Neither calculated nor measured, every value below is a machine-learned model's estimate of what the named method would find. Some random noise has been added.

The ML-predicted HSE06 value of the binding energy (drop in energy from two distant neutral defects to one neutral pair) for an interstitial Fe atom immediately neighbouring substitutional Al in germanium is about 1.3 eV.
Going by ML-predicted HSE06, the interstitial trapping energy (energy before capture minus energy after, neutral charge states throughout) for the complex formed when the B_i defect joins a vacancy decorated with one Ge on adjacent substitutional sites in silicon should be 7.3 eV.
In ML-predicted HSE06, the association energy (energy released on pairing, with all species neutral) associated with germanium containing a single S interstitial and one Bi atom in place of a host Ge atom as nearest neighbours is 0.71 eV.
Here the binding energy (drop in energy from two distant neutral defects to one neutral pair) for substitutional Fe adjacent to the H_Si substitutional defect in silicon is given by ML-predicted HSE06 as about 1.8 eV.
Going by ML-predicted HSE06, the association energy (energy released on pairing, with all species neutral) for a complex of Re occupying one Si site and the Ta-on-Si substitution at nearest-neighbour separation in SiGe, ordered as zinc blende (the real alloy is random) should be 1.6 eV.
